Crystal & Space group & Theory & Result \\
\hline
cubic KF(100) on cubic BaZrO$_{3}$(100) & - & ML-r²SCAN+rVV10 with HSE06 band edges & valence offset (film less substrate) -3.09 eV \\
Ti$_{3}$C$_{2}$Cl$_{2}$/BiOCl monolayer contact & - & ML-r²SCAN+rVV10 & unrelaxed work of separation 0.21 J/m² \\
orthorhombic Al$_{3}$Ga$_{2}$Sc & Imma & ML-r2SCAN & estimated band gap 0.00 eV \\
rhombohedral Pt$_{3}$Sc$_{4}$Ge & R-3m & ML-r2SCAN & plasma frequency 4.47 eV \\